The following values are all machine-learning estimates of the named functional's results, rather than calculations or measurements. Some random noise has been added.

Result for the Re_Hf-V_Hf associate in zircon-type hafnium(IV) silicate, estimated HSE06 level, pairing energy (neutral defects, positive if bound): 3.7 eV.
Note on a Cu–Na defect pair (Cu_i–Na_Si) in alpha-quartz SiO2: binding energy (positive if bound) for neutral pair from neutral constituents with estimated HSE06 is about 9.1 eV.
Entry for a pair made of ruthenium at an interstitial site and substitutional arsenic (Ru_i–As_Si) in diamond cubic Si: estimated HSE06 binding energy (neutral pair from neutral constituents, positive = bound) = 0.2 eV.
If estimated HSE06 is used for B on Ge's site next to interstitial Ru in zinc-blende SiGe (F-43m, an ordered alloy), the resulting pairing energy for neutral pair from neutral constituents (positive = bound) is 1.1 eV.
The binding energy (positive if they attract) (between neutral defects) for a pair made of N substituting for Ge and an Al interstitial in zinc-blende Si0.5Ge0.5 (an ordered alloy), according to estimated HSE06, is about 3.9 eV.
For a F atom occupying an O lattice site adjacent to interstitial Mn in cassiterite (SnO2), we find the estimated HSE06 association energy (neutral defects, energy released on pairing) to be -0.4 eV.
If you need the pair binding energy (> 0 is attractive) for neutral defects for interstitial B next to interstitial Mo in diamond-cubic Ge (Fd-3m), estimated HSE06 gives about 2.15 eV.
When a pair made of antimony replacing sulfur and lithium replacing zinc in zinc-blende ZnS is treated with estimated HSE06, the pair binding energy for neutral defects (energy released on pairing) is about 0.5 eV.
If estimated HSE06 is used for the (Na_Si + Sn_Si) complex in diamond cubic Si, the resulting binding energy E_b (positive if bound) for neutral pair from neutral constituents is 0.6 eV.
Our estimated HSE06 estimate of the binding energy E_b for neutral pair from neutral constituents (positive means attraction) for a pair made of a La-site vacancy and Cd on the La site in hexagonal lanthana (P-3m1, trigonal) is -0.44 eV.
For a Ni_Ga-Sᵢ pair in wurtzite GaN (P6₃mc, no. 186), estimated HSE06 gives the binding energy (positive if they attract) (between neutral defects) as 3.5 eV.
The estimated r²SCAN result for the dopant segregation energy (best interface site relative to the semiconductor interior, negative if the interface is preferred) of the N-on-Si substitution at the a-Zr0.9Al0.1O1.95/Si(100) interface (remark: an idealized interface; a learned potential made the glass) is about -1.8 eV.
With exchange and correlation described by estimated HSE06, the binding energy (positive if they attract) (between neutral defects) for the Al_La-Na_La complex in hexagonal lanthanum oxide is 0.7 eV.
Estimated HSE06 predicts the vacancy-dopant cluster binding energy (amount by which the neutral cluster lies below all its isolated neutral parts) for a cluster of one Sn and three As substituted next to a vacancy in Ge to be 5.15 eV.
Here the work of adhesion (energy per area to part the interface into relaxed surfaces, leaving the impurity where the energy is lower) for Na(110) on N-terminated TaN(11-21) (ε-TaN type) with 8.6 atoms of C per square nanometre trapped beneath the film (remark: not checked against measurements) is given by estimated r²SCAN as about 1.3 J m-2.
Estimated r2SCAN+rVV10 puts the relaxed separation energy per unit area for the Pt(001)/rock salt-type KCl(110) interface after the addition of O at 13.8 atoms per nm² (remark: this method failed a lab check: a work of adhesion's change between two substrates) at 0.60 J m-2.
